# Output of a DFT surrogate for known or invented materials (not first-principles results)

At the ML-r2SCAN meta-GGA level, Sr₄Mn₃Al₉Si₂Ag₂Ge₆ in P4̄m2, No. 115 shows a shear modulus of 43.9 GPa. At the ML-r²SCAN+rVV10 level, Cs₂KNaS₂ in Ibam, No. 72 shows a shear modulus of 10.0 GPa.